However they are worded, all statements below give machine-learned estimates of the named method's results, not calculations or measurements. Some random noise has been added.

In the ML-estimated DFT-r2SCAN description of the Hf$_5$Sn$_3$/Ge (001) heterointerface hosting S on the Ge sublattice (remark: an idealized interface), the segregation energy (dopant energy at the best interface site minus that inside the semiconductor) is about -3.3 eV.
At the ML-estimated DFT-HSE06 level, the attachment energy (one extra neutral interstitial joining a neutral cluster, positive if bound) for a cluster of one Mg substituted next to a vacancy in diamond cubic Si (Fd-3m) after capturing the Fe_i defect is 2.57 eV.
ML-estimated DFT-HSE06 | Br on O's site next to interstitial Cr in rutile TiO2 (P42/mnm) | association energy (neutral pair from neutral constituents, positive = bound) | -0.32 eV
We consider a vacancy of La next to Cu on Al's site in rhombohedral LaAlO3 (R-3c), for which the ML-estimated DFT-HSE06 binding energy (> 0 is attractive) for neutral pair from neutral constituents is -0.1 eV.
Here the relaxed film-substrate work of separation for Ni (001) bonded to rock salt-type MgO (001) with Ti at 1/3 monolayer coverage in between (remark: not checked against measurements) is given by ML-estimated DFT-r2SCAN as 1.0 J/m².
The ML-estimated DFT-HSE06 prediction for the association energy (energy cost of separating the pair) for neutral defects of Te at the P position complexed with N at the P position in ZB indium(III) phosphide is 0.9 eV.
ML-estimated r2SCAN+rVV10 predicts the relaxed separation work (lower of the values for leaving the impurity on the film or on the substrate) for a film of Cu (111) on TaN (11$\bar{2}$0) (ε-TaN type) with Si at an areal density of 11.5 nm^-2 at the interface (remark: this method has passed no lab check, and failed one on pairs that react) to be 1.77 J/m².
When a pair made of an interstitial platinum atom and an interstitial tantalum atom (Ptᵢ–Taᵢ) in Si (elemental silicon) is treated with ML-estimated DFT-HSE06, the binding energy (positive if they attract) (between neutral defects) is about 0.98 eV.
Modelling a pair made of tungsten substituting for zinc and selenium substituting for sulfur (W_Zn–Se_S) in cubic zinc(II) sulfide with ML-estimated DFT-HSE06, one finds that the binding energy (positive if they attract) (between neutral defects) is about 0.97 eV.
The ML-estimated DFT-HSE06 binding energy (positive if bound) for neutral defects for a cobalt-on-germanium substitution adjacent to a sulfur-on-oxygen substitution in tetragonal GeO2 is about 1.3 eV.
Density functional theory with ML-estimated DFT-HSE06 puts the binding energy of the complex (positive = bound) for neutral defects for an yttrium–scandium defect pair (Y_Hf–Sc_i) in o-HfO2 (Pca2_1) at 5.6 eV.
